Within an ML model of the study of adsorption in HSE06 (starting from r2SCAN's structures), Tb₂ScRu₃ (123̄5) in R3̄m, No. 166 is found to have a N adsorption energy (HSE06) of -1.9 eV. stannic oxide (100) in Pa3̄, No. 205 was studied in an ML model of the study of adsorption in HSE06 (starting from r2SCAN's structures), where its H adsorption energy (HSE06) equals -0.8 eV. RhPd (0001) in R3̄m, No. 166 was studied in ML-r²SCAN, where its NH₃ adsorption energy using the regularized-restored SCAN (r²SCAN) functional equals -0.8 eV. nickel niobate (010) in P1, No. 1 was studied in ML-RPBE, where its N adsorption energy (RPBE) equals 2.3 eV. Within ML-RPBE, the (001) surface of Pt3Sn4 in C2/m is found to have an O adsorption energy (RPBE) of 1.2 eV. Al₃Fe₁₂B₆C (110) in Pnnm, No. 58 was studied in ML-r²SCAN, where its NH₃ adsorption energy using the regularized-restored SCAN (r²SCAN) functional equals -1.1 eV. Pm₂Se₃ (010) in Pnma, No. 62 was studied in an ML model of the study of adsorption in HSE06+D4 (starting from r2SCAN+rVV10's structures), where its energy change on oxygen adsorption using the HSE06 hybrid functional with Grimme's D4 dispersion equals 0.6 eV. Sr₃Ru₂O₉ (101̄4) in R3̄m, No. 166 was studied in ML-RPBE, where its O adsorption energy (RPBE) equals 2.7 eV.